# Learned estimates of DFT results for known or invented materials

At the ML-PBEsol level, Ba2Ca3La12CuSb3Te9 (space group Pmmm) shows a shear modulus G of 25.6 GPa.

At the ML-r2SCAN+rVV10 level, La(001) on MgF2(100) (rutile structure) (remark: this method failed a lab check) shows a work of separation of 0.64 J m⁻².

At the ML-r2SCAN+rVV10 level, Ag(111) on OsO2(110) (remark: this method failed a lab check) shows a work of separation of 1.47 J m⁻².

According to ML-r2SCAN+U, Co2MgSb2S8 (space group Cmce) has a shear modulus G of 25.9 GPa.

At the ML-r2SCAN level, a solid solution of bismuth in platinum at a temperature of 500 K shows a free energy of grain boundary segregation of -0.73 eV.

According to ML-HSE06 + SOC, Ge/Zn0.9375Cd0.0625Se grown on GaAs(001) (remark: this method failed a lab check) has a valence band lineup (Ge measured from Zn0.9375Cd0.0625Se) of 1.45 eV.

At the ML-r2SCAN+rVV10 level, Ni(001) on RuB2(210) (ruthenium diboride structure) (remark: this method failed a lab check) shows a work of separation of 4.14 J m⁻².

At the ML-HSE06 level, a gallium antisite on the nitrogen site (Ga_N) in Ga7ZrN8 (space group Cm) (remark: further charges may be stable) shows a (0/1+) CTL above the VBM of 0.82 eV.